- Ag2TiSO6 (P2/c), (110) surface: ML-DFT-r2SCAN E_vac − E_VBM 6.39 eV
- monoclinic Al3AsS3 (010) (Cm, no. 8): ML-DFT-r2SCAN E_vac − E_VBM 6.05 eV
- orthorhombic Rb2Ag2SnTe4 (010) (Fmm2, no. 42): ML-r2SCAN+rVV10 E_vac − E_VBM 3.55 eV
- rhombohedral MgZr2SnSe6 (10-14) (R3, no. 146): ML-DFT-r2SCAN E_vac − E_VBM 5.45 eV